- HfNbAu6 in P4/mmm: ML-r2SCAN L* 74.9
- Sr6Mg3Mn3Ni in Pnma: ML-r2SCAN L* 80.1
- GaAuPb in P63/mmc: ML-r2SCAN L* 89.7
- VWPt3 in Cmcm: ML-r2SCAN L* 81.2
- La5Si3Sb in P63/mcm: ML-r2SCAN L* 73.9
- Y2Mn2Zn3In2Ag5 in P-3m1: ML-r2SCAN L* 80.7
- TiTa12In3 in P4mm: ML-r2SCAN L* 78.1
- RbPb2Sn2 in I4/mmm: ML-r2SCAN L* 79.9
- Rh2GeAs in Pmc21: ML-r2SCAN L* 76.4
- SrAu8Al4 in I4/mmm: ML-r2SCAN L* 86.9
- InCo12Zn3 in P4/mmm: ML-r2SCAN L* 82.9
- Al7Zr2 in P-3m1: ML-r2SCAN L* 81.6